Properties predicted by machine learning for real and hypothetical materials (not calculations):

1. tetragonal Dy5B2C5 (P4/ncc, tetragonal): ML-r²SCAN plasma frequency along the direction where it is lowest 1.87 eV
2. P63mc CdS(11-20) on P63/mmc La(0001): ML-r2SCAN+rVV10 shortest nearest-neighbor distance across the interface 2.79 Å
3. triclinic Ba3Fe3(PO4)4 (P1, triclinic): ML-r2SCAN+U and HSE06 maximum effective transverse piezoelectric coefficient e_31,f 0.236 C m⁻²
4. tetragonal Zr39Sc4Cd2Ru9 (I4/mmm, tetragonal): ML-r²SCAN volumetric mass density 7.07 g/cc